# Machine-learning estimates (not calculations)

Calculations on hexagonal BaAg₅(0001)/α-Bi₂Ti₄O₁₁(100) with ML-r²SCAN+rVV10 (remark: this method failed a lab check) yield an ideal work of separation of 1.02 J/m².
With ML-r²SCAN+rVV10, we obtain for Pnma Sn2S3(001) on Pnma MoO3(100) (remark: this method failed a lab check) an ideal work of separation of 0.22 J/m².
With ML-r²SCAN+rVV10, we obtain for orthorhombic IrGe(011)/cubic BaSnO₃(100) (remark: this method failed a lab check) an ideal work of separation of 1.76 J/m².
With ML-r²SCAN+rVV10, we obtain for cubic SrSe(100)/cubic NaBr(100) (remark: this method failed a lab check) an ideal work of separation of 0.47 J/m².